Approximate values from a learned model for materials that may not exist (not first-principles results):

Task: estimate the ML-DFT-r2SCAN result for Al46H41N13 glass (2.154 g/cm3) (remark: a learned potential made the glass).
Answer: static dielectric constant 10

Task: estimate the ML-DFT-r2SCAN result for Pt2ScY4 in #166.
Answer: shear modulus 23 GPa